Machine-learning estimates for materials that may not exist (not simulated directly):

crystal & space group & case & functional & remark & result \\
\hline
ErSi in contact with O-terminated diamond(111) & - & - & ML-r2SCAN with HSE06 band edges & this method failed a lab check; 4f levels left out & electron barrier height 3.30 eV \\
Ag$_{2}$GaAlO$_{4}$ & I$\bar{4}$, #82 & $\mathrm{N_{O}}$ center, in the growth that favours it most & ML-r2SCAN+rVV10 with HSE06 band edges & further charges may be stable & formation energy (E$_{F}$ = E$_{g}$/2) 3.89 eV \\
cubic rubidium platinum chloride (Rb₂PtCl₆) & Fm3̄m, No. 225 & barium at the rubidium position (Ba_Rb), growth conditions most conducive to defect formation & ML-r2SCAN+rVV10 with HSE06 band edges & further charges may be stable & formation energy (E$_{F}$ = E$_{g}$/2) -0.12 eV \\
amorphous Y29Ag71 & - & - & ML-r2SCAN+rVV10 & a learned potential made the glass & elastic modulus 54 GPa \\
Zn$_{2}$FeLa$_{3}$O$_{8}$ & R$\bar{3}$m, #166 & - & ML-r2SCAN+U & - & compression modulus 134 GPa \\
CaPt & Pm-3m & Ca migration by the interstitial mechanism, path: the easiest & ML-r2SCAN on a learned potential's paths & - & activation barrier for hopping 0.30 eV \\
I in Pt at 900 K & - & - & ML-r²SCAN & - & ΔG$_{seg}$ (bulk → GB) -0.96 eV \\
Sr2As2O7 & Imma & - & ML-r2SCAN+rVV10 & - & heat of formation -2.22 eV per atom \\
C5H5N3S3 & C2/c & (10-1) surface & ML-r2SCAN+rVV10 & - & VBM depth below vacuum 5.53 eV \\
C2/m TaSb2(001) on Imma Zn2SnO4(010) [spinel (110)] & - & - & ML-r2SCAN+rVV10 with HSE06 band edges & this method failed a lab check & electron barrier height -0.03 eV \\
Sr$_{3}$MgH$_{8}$ & P6$_{3}$mc, #186 & - & ML-r²SCAN & - & estimated electronic band gap 3.42 eV \\
melt-quenched amorphous (SiO$_{2}$)$_{0.68}$(SrO)$_{0.32}$ & - & - & an ML model of a learned potential & - & mass density (ρ) 3.03 g/cm³ \\
Na$_{6}$PdSn$_{2}$ & R$\bar{3}$m, #166 & (10$\bar{1}$4) surface & ML-RPBE & - & E$_{ads}$ of OH (RPBE) -1.08 eV \\
melt-quenched amorphous La$_{0.51}$Hf$_{0.39}$Sr$_{0.1}$O$_{0.248}$N$_{0.932}$ & - & - & ML-r²SCAN & a learned potential made the glass & static k value 24.3 \\
HfMo$_{3}$ & Immm, #71 & - & ML-r²SCAN & - & compression modulus 216 GPa \\
Mo5Ru3Fe2 & P4/mmm & (111) surface & ML-r²SCAN & - & surface energy σ 2.81 J m⁻² \\